Machine-learning estimates for known or invented materials (not simulated directly):

Sr₂In₃Au in No. 8 / ML-DFT-r2SCAN / estimated energy gap: 0.00 eV